Predictions of a model fitted to DFT for real and hypothetical materials

(0001)-oriented TiInO₃ surface (space group R-3)
functional: ML-r2SCAN
ionization energy: 5.04 eV

(201)-oriented Zn₂Ge₃O₈ surface (space group P2₁/c)
functional: ML-r2SCAN
ionization energy: 7.39 eV

(100)-oriented Sn₂Cd₄Ba₅Ge₃Sb₂As₈ surface (space group P2₁/c)
functional: ML-r2SCAN+rVV10
ionization energy: 3.95 eV

Tl2HfSi3O9 (space group P63/m), (10-10) surface
functional: ML-r2SCAN
ionization energy: 6.39 eV

(110)-oriented MnO surface (space group Cmce)
functional: ML-r2SCAN+rVV10
ionization energy: 4.04 eV

(110)-oriented Zr₂LuO₄N surface (space group Cmcm)
functional: ML-r2SCAN
ionization energy: 5.48 eV

(401)-oriented SnCa₅S₆ surface (space group C2/m)
functional: ML-r2SCAN
ionization energy: 4.56 eV

(11-20)-oriented ordered Hg₀.₅Zn₀.₅S₀.₅Se₀.₅ surface (space group R3m)
functional: ML-r2SCAN+rVV10
ionization energy: 5.80 eV

(100)-oriented RaAgTlSiS₄ surface (space group I-4)
functional: ML-r2SCAN+rVV10
ionization energy: 5.34 eV

(101)-oriented Fe₇VLaK₇S₁₈ surface (space group P2₁)
functional: ML-r2SCAN+rVV10
ionization energy: 4.64 eV

(103)-oriented InZnON surface (space group Pca2₁)
functional: ML-r2SCAN+rVV10
ionization energy: 5.48 eV

(001)-oriented GaMnSi surface (space group I4mm)
functional: ML-r2SCAN
ionization energy: 4.26 eV

(110)-oriented K₂ZrSe₂O₆F₂ surface (space group Cmce)
functional: ML-r2SCAN
ionization energy: 6.10 eV

(100)-oriented RbBH₄ surface (space group F-43m)
functional: ML-r2SCAN
ionization energy: 7.04 eV

(103)-oriented Sn₂Ni₂SrO₇ surface (space group I4/mmm)
functional: ML-r2SCAN+U+rVV10
ionization energy: 5.50 eV

PbZrO3 (space group R-3), (0001) surface
functional: ML-r2SCAN
ionization energy: 5.00 eV

(21-31)-oriented ZrMn₂O₄ surface (space group R-3)
functional: ML-r2SCAN
ionization energy: 4.44 eV

(20-1)-oriented ZrPN₃ surface (space group P2₁)
functional: ML-r2SCAN
ionization energy: 6.18 eV

Cs2HgSn (space group Cmcm), (131) surface
functional: ML-r2SCAN
ionization energy: 2.04 eV

(01-12)-oriented Ba₂SRuO₆ surface (space group R-3m)
functional: ML-r2SCAN
ionization energy: 2.84 eV

(100)-oriented MoBaO₄ surface (space group F-43m)
functional: ML-r2SCAN
ionization energy: 7.20 eV

(100)-oriented Ba₄CaCuSi₈Y₄O₂₈ surface (space group Fmm2)
functional: ML-r2SCAN
ionization energy: 6.14 eV

Ga2Co2NiF12 (space group P-1), (121) surface
functional: ML-r2SCAN+U
ionization energy: 7.21 eV

(111)-oriented TaCuRb₂S₄ surface (space group Fddd)
functional: ML-r2SCAN+rVV10
ionization energy: 4.19 eV

(100)-oriented V₂Zn₂O₇ surface (space group Fd-3m)
functional: ML-r2SCAN
ionization energy: 7.25 eV

(010)-oriented Sn₃Na₂C₃Cl₄ surface (space group P-1)
functional: ML-r2SCAN
ionization energy: 4.97 eV

(100)-oriented AgAsSe₃ surface (space group Pna2₁)
functional: ML-r2SCAN
ionization energy: 5.44 eV

C26H22Br2N2O4 (space group P-1), (1-20) surface
functional: ML-r2SCAN+rVV10
ionization energy: 5.51 eV

(101)-oriented WZn₂O₅ surface (space group Cmcm)
functional: ML-r2SCAN
ionization energy: 7.08 eV

(11-2)-oriented Ba₅As₂O₂ surface (space group C2/m)
functional: ML-r2SCAN+rVV10
ionization energy: 2.53 eV

(100)-oriented ordered In₀.₅Al₀.₅N surface (space group Pna2₁)
functional: ML-r2SCAN
ionization energy: 5.37 eV

(0001)-oriented YNa₆As₃ surface (space group R-3m)
functional: ML-r2SCAN
ionization energy: 2.60 eV